Calculated results with some random noise added

| formula | system | functional | remark | association energy for Nb_Hf(+1) + Sr_Hf(+1) → Nb_Hf–Sr_Hf(+2) [eV] |
|---|---|---|---|---|
| monoclinic HfO2 | Nb on Hf's site next to Sr on Hf's site | approximate HSE06 | the host may rearrange around Nb_Hf–Sr_Hf(+2); a lower state of Nb_Hf–Sr_Hf(+2) may be missing; the host may rearrange around Sr_Hf(+1) | 0.19 |